Neural-network predictions for known or invented materials

According to an ML model of a learned potential, amorphous SiSrO<sub>x</sub>N<sub>y</sub> (Si:Sr = 69:31, O:N = 83:17) has a dens. of 3.18 g/cm³.

According to an ML model of a learned potential, amorphous Si62Sr38 oxide has a dens. of 3.21 g/cm³.

At the ML model of a learned potential level, amorphous SiYLaTiO<sub>x</sub>N<sub>y</sub> (Si:Y:La:Ti = 51:22:20:7, O:N = 94:6) shows a dens. of 4.01 g/cm³.

At the ML model of a learned potential level, amorphous Si<sub>0.7</sub>Ta<sub>0.25</sub>Sc<sub>0.05</sub>O<sub>2.1</sub> shows a dens. of 3.46 g/cm³.

According to an ML model of a learned potential, amorphous GeTiO<sub>x</sub>N<sub>y</sub> (Ge:Ti = 82:18, O:N = 86:14) has a dens. of 3.61 g/cm³.

At the ML model of a learned potential level, amorphous Co46Mg39Sr8Si7 oxide shows a dens. of 3.63 g/cm³.

According to an ML model of a learned potential, amorphous Y<sub>0.4</sub>Si<sub>0.36</sub>Al<sub>0.24</sub>O<sub>1.68</sub> has a dens. of 3.69 g/cm³.

According to an ML model of a learned potential, amorphous Ge<sub>0.92</sub>Sc<sub>0.08</sub>O<sub>1.96</sub> has a dens. of 3.19 g/cm³.

According to an ML model of a learned potential, amorphous Se69Y24La7 oxynitride with 12% N has a dens. of 4.25 g/cm³.

According to an ML model of a learned potential, amorphous S<sub>68</sub>Te<sub>32</sub> has a dens. of 3.54 g/cm³.

At the ML model of a learned potential level, amorphous Si59Cu41 oxide shows a dens. of 2.75 g/cm³.

According to an ML model of a learned potential, amorphous Si<sub>0.89</sub>Sr<sub>0.11</sub>O<sub>1.89</sub> has a dens. of 2.45 g/cm³.